Estimates from a network trained on simulations for materials that may not exist (not first-principles results).

Task: estimate the ML-r2SCAN result for ScTiP (space group Pnma).
Answer: formation energy per atom -1.19 eV per atom

Q: What does ML-r2SCAN give for Ba2In4Co3Ir8Rh (space group Amm2)?
A: The formation energy per atom is -0.18 eV per atom.